# ML estimates for possibly hypothetical materials (not first-principles results)

Task: estimate the ML-r²SCAN+U result for CoNbF6 in C2/c, No. 15.
Answer: hole mass 15 m_e

Q: What does ML-r²SCAN give for La2Si9B36C in Cm?
A: The hole mass is 0.8 m_e.

Task: estimate the ML-r²SCAN+rVV10 result for AgBi5Se8 in I41/acd.
Answer: hole mass 1.0 m_e

Task: estimate the ML-r²SCAN+rVV10 result for K2LiRhCl6 in P212121.
Answer: hole mass 8 m_e

Q: What does ML-r²SCAN+rVV10 give for SrSc2Te5Au2 in Pa-3?
A: The hole mass is 0.4 m_e.

Q: What does ML-r²SCAN+rVV10 give for C30H28N4 in P-1, No. 2?
A: The hole mass is 7 m_e.

Q: What does ML-r²SCAN+rVV10 give for CsAgSn2S12 in P-1, No. 2?
A: The hole mass is 2.9 m_e.

Q: What does ML-r²SCAN+rVV10 give for Cs2PdBr4 in P4/mmm?
A: The hole mass is 6 m_e.

Task: estimate the ML-r²SCAN+rVV10 result for HgHBr3 in P2_1/m, No. 11.
Answer: hole mass 1.8 m_e

Q: What does ML-r²SCAN give for LiSi3N4 in Cm, No. 8?
A: The hole mass is 1.8 m_e.

Q: What does ML-r²SCAN+U give for NiFeO(BO3) in Pnma?
A: The hole mass is 3.1 m_e.

Q: What does ML-r²SCAN+rVV10 give for Fr4Cs2Mg3Sn3S12 in Fdd2, No. 43?
A: The hole mass is 7 m_e.

Q: What does ML-r²SCAN+rVV10 give for Ba6CeO8 in Fm-3m, No. 225?
A: The hole mass is 1.7 m_e.

Q: What does ML-r²SCAN give for Al2SeF4 in R-3m?
A: The hole mass is 1.5 m_e.

Task: estimate the ML-r²SCAN+U result for RbCrV2O7 in P21/c.
Answer: hole mass 12 m_e

Q: What does ML-r²SCAN+rVV10 give for Cs2LiGaI6 in P1?
A: The hole mass is 1.8 m_e.

Task: estimate the ML-r²SCAN result for Rb2Zr(IO3)6 in R-3.
Answer: hole mass 5 m_e

Q: What does ML-r²SCAN+rVV10 give for Cs3KU2Se6 in C2/m, No. 12?
A: The hole mass is 8 m_e.

Task: estimate the ML-r²SCAN result for Sc7V8MoO32 in C2, No. 5.
Answer: hole mass 15 m_e

Q: What does ML-r²SCAN+rVV10 give for C24H14F12Na4O8Rh2 in P-1?
A: The hole mass is 16 m_e.

Task: estimate the ML-r²SCAN+rVV10 result for RbNaIn2Br6 in R3, No. 146.
Answer: hole mass 1.6 m_e

Q: What does ML-r²SCAN give for BaTc2O8 in C2/m?
A: The hole mass is 5 m_e.

Task: estimate the ML-r²SCAN+rVV10 result for C8H34Ga2N6O16P4 in P-1.
Answer: hole mass 16 m_e

Q: What does ML-r²SCAN give for BaSnW2O8 in P2_1, No. 4?
A: The hole mass is 5 m_e.

Q: What does ML-r²SCAN give for Rb3RuO4 in C2/m, No. 12?
A: The hole mass is 26 m_e.

Q: What does ML-HSE06 with spin-orbit coupling where it matters, averaged at 300 K, over all directions give for As2P3Se9 in I41/a?
A: The mean hole mass in HSE06 is 2.1 mₑ.

Task: estimate the ML-r²SCAN+U result for Tl3ZnMn2F9 in P-3m1, No. 164.
Answer: hole mass 16 m_e

Task: estimate the ML-r²SCAN+U+rVV10 result for K3TbSi3O8(OH)2 in Pnma.
Answer: mean hole mass 11 mₑ

Q: What does ML-r²SCAN+rVV10 give for CsGeH in P2_1/m, No. 11?
A: The hole mass is 0.9 m_e.

Q: What does ML-r²SCAN+rVV10 give for LaSeCl in Pnma, No. 62?
A: The hole mass is 0.9 m_e.

Task: estimate the ML-HSE06 with spin-orbit coupling where it matters, averaged at 300 K, over all directions result for BeCdTe2 in P2/c.
Answer: mean hole mass in HSE06 0.5 mₑ

Task: estimate the ML-r²SCAN result for Ba2Ga5O9(OH) in P-6c2.
Answer: hole mass 8 m_e